Surrogate-model predictions

With estimated DFT (r2SCAN), we obtain for F_i migration in bulk 2H-WSe2 (1+ charge state) a migration barrier of 1.46 eV.
Calculations on I migration by the interstitial mechanism in LiTaO3 (R3c) (rhombohedral, charge +3) with ML-predicted hybrid DFT (HSE06) yield a migration barrier of 2.08 eV.